Surrogate-model predictions

| formula | system | method | binding energy (attraction positive) for P_O(+3) + Si_Ga(+1) → P_O–Si_Ga(+4) [eV] |
|---|---|---|---|
| beta-Ga2O3 | complex of phosphorus replacing an oxygen atom and silicon replacing a gallium atom | ML-predicted HSE06 | -1.23 |